ML estimates for real and hypothetical materials (not simulated directly)

ML-r2SCAN meta-GGA run on Sr9Ga9Fe18Ir2Pt4 [Immm] finished: interband part of Im ε(ω) at a photon energy of 5 eV = 5.48
ML-r2SCAN meta-GGA run on Ta3Ga7 [C2/m] finished: interband part of Im ε(ω) at a photon energy of 5 eV = 15.6
ML-r2SCAN meta-GGA run on Sb2ScS [Cmcm] finished: interband part of Im ε(ω) at a photon energy of 5 eV = 7.54
ML-r2SCAN meta-GGA run on La2Pt4SnGe3 [P-4m2] finished: interband part of Im ε(ω) at a photon energy of 5 eV = 8.6
ML-r2SCAN+rVV10 run on Hf10Si6Ge4Te5Se5 [Fddd] finished: interband part of Im ε(ω) at a photon energy of 5 eV = 11.0
ML-r2SCAN meta-GGA run on Ca2NiSn3 [Cm] finished: interband part of Im ε(ω) at a photon energy of 5 eV = 6.32
ML-r2SCAN meta-GGA run on TbCoIn5 [P4/mmm] finished: interband part of Im ε(ω) at a photon energy of 5 eV = 6.61
ML-r2SCAN meta-GGA run on ZrMg11 [I41/amd] finished: interband part of Im ε(ω) at a photon energy of 5 eV = 1.48
ML-r2SCAN meta-GGA run on Co2VSn [Fm-3m] finished: interband part of Im ε(ω) at a photon energy of 5 eV = 7.77
ML-r2SCAN meta-GGA run on CeSc2Ga4 [Immm] finished: interband part of Im ε(ω) at a photon energy of 5 eV = 10.7
ML-r2SCAN meta-GGA run on Sc7GeRhSe4S2 [Immm] finished: interband part of Im ε(ω) at a photon energy of 5 eV = 7.66
ML-r2SCAN meta-GGA run on TaAgZn2 [P4/mmm] finished: interband part of Im ε(ω) at a photon energy of 5 eV = 8.49
ML-r2SCAN meta-GGA run on Mg6AgAu [P-6m2] finished: interband part of Im ε(ω) at a photon energy of 5 eV = 1.55
ML-r2SCAN meta-GGA run on Mo3B [P-4m2] finished: interband part of Im ε(ω) at a photon energy of 5 eV = 14.9
ML-r2SCAN meta-GGA run on TiMnIrSb [F-43m] finished: interband part of Im ε(ω) at a photon energy of 5 eV = 11.4
ML-r2SCAN meta-GGA run on CuMo2Sb2 [I4/mmm] finished: interband part of Im ε(ω) at a photon energy of 5 eV = 12.4
ML-r2SCAN meta-GGA run on CaScAg2 [P4/mmm] finished: interband part of Im ε(ω) at a photon energy of 5 eV = 4.53
ML-r2SCAN meta-GGA run on CdMg11 [I41/amd] finished: interband part of Im ε(ω) at a photon energy of 5 eV = 0.575
ML-r2SCAN meta-GGA run on Ta6NiGa [Pm-3] finished: interband part of Im ε(ω) at a photon energy of 5 eV = 10.5
ML-r2SCAN meta-GGA run on YMg7Al7Sn14C8O7 [I-4m2] finished: interband part of Im ε(ω) at a photon energy of 5 eV = 7.82
ML-r2SCAN meta-GGA run on Co3ZnB [Pm-3m] finished: interband part of Im ε(ω) at a photon energy of 5 eV = 8.37
ML-r2SCAN meta-GGA run on NbIr4Al3 [I4/mmm] finished: interband part of Im ε(ω) at a photon energy of 5 eV = 11.2
ML-r2SCAN meta-GGA run on Sr6Al3SiPd8 [C2/m] finished: interband part of Im ε(ω) at a photon energy of 5 eV = 3.98
ML-r2SCAN meta-GGA run on LiNb14Bi2RuRh [Pbam] finished: interband part of Im ε(ω) at a photon energy of 5 eV = 11.8
ML-r2SCAN meta-GGA run on CaIrAsN [P4/nmm] finished: interband part of Im ε(ω) at a photon energy of 5 eV = 7.05
ML-r2SCAN meta-GGA run on TaCo2Al5 [I4/mmm] finished: interband part of Im ε(ω) at a photon energy of 5 eV = 14.1
ML-r2SCAN meta-GGA run on Ti4InC2Se [P-6m2] finished: interband part of Im ε(ω) at a photon energy of 5 eV = 12.3
ML-r2SCAN+rVV10 run on ZrScNb9N8 [R-3m] finished: interband part of Im ε(ω) at a photon energy of 5 eV = 8.20
ML-r2SCAN meta-GGA run on LiEu2Ge3 [Pnnm] finished: interband part of Im ε(ω) at a photon energy of 5 eV = 8.6
ML-r2SCAN meta-GGA run on ZrNiAu [Pnma] finished: interband part of Im ε(ω) at a photon energy of 5 eV = 9.2
ML-r2SCAN meta-GGA run on Mg4Si3 [P6/mmm] finished: interband part of Im ε(ω) at a photon energy of 5 eV = 4.84
ML-r2SCAN meta-GGA run on Y3Mg6CoNi27Pd [Fmm2] finished: interband part of Im ε(ω) at a photon energy of 5 eV = 5.98